Task: estimate the ML-DFT (r2SCAN) result for the (101) surface of TiHf3N4 in C2/m.
Answer: WF 2.17 eV

Q: What does ML-r²SCANh give for La3O12Y5 in Cm, #8?
A: The ion-clamped dielectric constant is 3.71.

Q: What does ML-DFT (r2SCAN) give for amorphous Se-Sb-Ge (43 at.% Sb and 7 at.% Ge, balance Se) (remark: a learned potential made the glass)?
A: The ε(0) is 26.5.

Q: What does ML-r²SCAN+rVV10 with HSE06 band edges give for a Zn-site vacancy in AlBeCuTe4Zn in I-4, #82 (in the growth limit that most favours this defect) (remark: further charges may be stable)?
A: The energy of defect formation with the Fermi level at the gap centre is -0.17 eV.

Q: What does ML-hybrid DFT (HSE06) give for O-site In in O6Sb2W in P1, #1 (remark: further charges may be stable)?
A: The (−1/0) acceptor level above the valence band is 2.20 eV.

Task: estimate the ML model of a dielectric-dependent hybrid with spin–orbit coupling result for the SrSnxTi1−xO3 (x = 0.75)/Ca0.5Pb0.5Zr0.5Hf0.5O3 interface, pseudomorphic on KSbO3(001) (remark: this method failed a lab check).
Answer: hole barrier from SrSn0.75Ti0.25O3 into Ca0.5Pb0.5Zr0.5Hf0.5O3 -1.46 eV

Q: What does ML-DFT (r2SCAN) give for FLi2N6O2Sc7 in I-4m2, #119?
A: The bulk elastic modulus is 168 GPa.

Q: What does ML-DFT (r2SCAN) give for Au2SbSn in P-6m2, #187?
A: The E_form is -0.09 eV/atom.

Task: estimate the ML-r²SCAN+rVV10 result for amorphous Si-P-H (18 at.% P and 14 at.% H, balance Si, 2.283 g/cm3) (remark: a learned potential made the glass).
Answer: E_form 0.18 eV/atom

Task: estimate the ML-DFT (r2SCAN) result for Al2O21Pt4Rh4Zr2 in P3, #143 (temperature: 300).
Answer: direction-averaged phonon thermal conductivity of the isotopically pure crystal at room temperature from the Boltzmann transport equation with r2SCAN 17.7 W/m-K

Q: What does ML-DFT (r2SCAN) give for Ag2CaS4Sn in P-42m, #111?
A: The direction-averaged phonon thermal conductivity of the isotopically pure crystal at room temperature from the Boltzmann transport equation with r2SCAN is 0.68 W/m-K.

Task: estimate the ML-hybrid DFT (HSE06) result for BaIn2MgZn in I-4m2, #119.
Answer: estimated energy band gap 0.00 eV

Q: What does ML-r²SCAN+rVV10 give for NaScTe2 in P-3m1?
A: The hole effective mass mh* is 0.44 mₑ.

Q: What does ML-DFT (r2SCAN) give for AlHf3N4 in Pm-3m, #221?
A: The estimated energy band gap is 0.00 eV.

Task: estimate the ML-r²SCAN+rVV10 result for the Al (111)–Sr-terminated cubic perovskite-type SrMoO3 (001) interface (remark: this method failed a lab check).
Answer: W_sep 1.12 J/m2

Q: What does ML-DD-RSH-CAM give for a Se-site vacancy in AlCuSe4Zn2 in I-42m, #121 (remark: further charges may be stable)?
A: The (−1/0) acceptor level above the valence band is 2.52 eV.

Q: What does ML-DFT (r2SCAN) give for Al-B-Ni-Ta glass (17 at.% B, 15 at.% Ni and 8 at.% Ta, balance Al) (remark: a learned potential made the glass; the modulus is about 15% above a fully relaxed glass's)?
A: The E-modulus is 139 GPa.

Q: What does ML-DFT (r2SCAN) give for Zr solute in Au at 500 K?
A: The free energy of grain boundary segregation is -0.21 eV.

Task: estimate the ML-r²SCAN with HSE06 band edges result for a Mg-site vacancy in As2FeMgO7 in P2_1/c, #14 (in the growth limit that most favours this defect) (remark: further charges may be stable).
Answer: energy of defect formation with the Fermi level at the gap centre 1.07 eV

Task: estimate the ML-r²SCANh result for AgBiCa2O12Ti4 in Amm2, #38.
Answer: static εr 49.1

Q: What does ML-r²SCAN with HSE06's shift give for amorphous Zn66B34 oxide (remark: a learned potential made the glass; this method failed a lab check)?
A: The estimated Tauc bandgap Eg is 3.44 eV.

Task: estimate the ML-r²SCAN+rVV10 result for amorphous AlZrSiON (24.8 at.% Al, 11 at.% Zr, 4.9 at.% Si, 40.4 at.% O and 19 at.% N) (remark: a learned potential made the glass).
Answer: E_form -2.65 eV/atom

Q: What does ML-r²SCAN+rVV10 with HSE06 band edges give for Y2GeO5 (10-1) [C2/c] on InN (10-10) [P6_3mc]?
A: The hole barrier from Y2GeO5 into InN is -2.13 eV.

Q: What does ML-DFT (r2SCAN) give for Hf7N6NbPd in Cmcm, #63?
A: The bulk elastic modulus is 247 GPa.